Estimated by a model fitted to DFT

crystal & method & remark & work of separation [J/m2] \\
\hline
ThTe(110) [Pm-3m]/Co(100) [Fm-3m] & ML-estimated r2SCAN+rVV10 & - & 2.96 \\
WB$_{2}$(0001) [P6$_{3}$/mmc]/Ba$_{2}$NF(10-14) [R-3m] & ML-estimated r2SCAN+rVV10 & this method failed a lab check: work of separation & 2 \\
TmIn$_{3}$(111) [Pm-3m]/Si(111) [Fd-3m] & ML-estimated r2SCAN+rVV10 & this method failed a lab check: work of separation & 2.31 \\
Zr$_{5}$Al$_{3}$C(0001) [P6$_{3}$/mcm]/YSF(0001) [P6$_{3}$/mmc] & ML-estimated r2SCAN+rVV10 & this method failed a lab check: work of separation & 1.44 \\
P63/mmc Zn(0001) on P63mc BeO(0001)A & ML-estimated r2SCAN+rVV10 & this method failed a lab check: work of separation & 1.31 \\
P63/mmc C(0001) on Fm-3m BaF2(110) & ML-estimated r2SCAN+rVV10 & this method failed a lab check: work of separation & 0.28 \\
Pnma HfSi(110) on P63/mcm Hf5Si3(10-10) & ML-estimated r2SCAN+rVV10 & - & 4.14 \\
Na$_{2}$S(111) [Fm-3m]/RbYS$_{2}$(11-20) [R-3m] & ML-estimated r2SCAN+rVV10 & - & 0.46 \\